Machine-learning estimates, not calculations

Task: estimate the estimated hybrid DFT (HSE06) result for tantalum substituting for gallium paired with calcium substituting for gallium in hexagonal gallium nitride.
Answer: association energy (positive means attraction) for neutral pair from neutral constituents 3.2 eV